# Approximate values from a learned model for materials that may not exist (not first-principles results)

compound & symmetry & functional & worst-axis resistivity scaling figure of merit ρ_0 × λ [×10⁻¹⁶ Ω m²] \\
\hline
monoclinic ordered Zr0.5Hf0.5Cu5 & C2/m, No. 12 & ML-DFT-r2SCAN & 15.6 \\
V4InAl & P4/mmm & ML-DFT-r2SCAN & 83 \\